Estimated by a model fitted to DFT

Calculations on the Cr3C2(001) [Pnma]/ScAl3(100) [Pm-3m] interface with ML-predicted r2SCAN+rVV10 yield an ideal work of separation (W_sep) of 3.69 J m-2.

Calculations on the C(0001) [P6_3/mmc]/GeTe(110) [Fm-3m] interface with ML-predicted r2SCAN+rVV10 (remark: this method failed a lab check: work of separation) yield an ideal work of separation (W_sep) of 0.34 J m-2.

Calculations on the YCu5(10-10) [P6/mmm]/W(100) [Im-3m] interface with ML-predicted r2SCAN+rVV10 yield an ideal work of separation (W_sep) of 4.27 J m-2.

Calculations on the CaTe(100) [Fm-3m]/HfS2(0001) [P-3m1] interface with ML-predicted r2SCAN+rVV10 yield an ideal work of separation (W_sep) of 0.33 J m-2.

With ML-predicted r2SCAN+rVV10, we obtain for the Nb5Si3(101) [I4/mcm]/HfS2(0001) [P-3m1] interface (remark: this method failed a lab check: work of separation) an ideal work of separation (W_sep) of 1.62 J m-2.

With ML-predicted r2SCAN+rVV10, we obtain for P-3m1 Ag2F(01-11) on R-3m CuFeO2(01-12) (remark: this method failed a lab check: work of separation) an ideal work of separation (W_sep) of 1.63 J m-2.

Calculations on the HfW2(111) [Fd-3m]/GeF2(101) [P2_12_12_1] interface with ML-predicted r2SCAN+rVV10 (remark: this method failed a lab check: work of separation) yield an ideal work of separation (W_sep) of 2.68 J m-2.

Calculations on the NiSb(10-10) [P6_3/mmc]/PtCoO2(0001) [R-3m] interface with ML-predicted r2SCAN+rVV10 yield an ideal work of separation (W_sep) of 3.51 J m-2.